Neural-network predictions for possibly hypothetical materials (not calculations)

[ML-DFT (r2SCAN)] TaNbIrPd in Pmmm: plasma frequency = 6.84 eV
[ML-r2SCAN+rVV10] Sn5Te4Se in I4/mmm: plasma frequency = 1.16 eV
[ML-DFT (r2SCAN)] NiAu5Ga4 in C2/m: plasma frequency = 5.54 eV
[ML-DFT (r2SCAN)] Yb2In in Pnma: plasma frequency = 1.82 eV